Formula  Functional  Remark  Density [g/cm³]
a-Ta-Ti-Si-Nb-O (cation ratio Ta:Ti:Si:Nb = 53:22:15:10)  ML-r2SCAN+rVV10  a learned potential made the glass  5.77
amorphous germanium-silicon-tellurium-selenium (21 at.% Ge, 17 at.% Si, 19 at.% Te and 43 at.% Se)  ML-r2SCAN+rVV10  a learned potential made the glass  4.18